Estimated by a model fitted to DFT

Within surrogate r²SCAN+rVV10, ScGe$_{2}$ (021) on an Al (111) substrate is found to have a work of separation of 1.83 J/m2.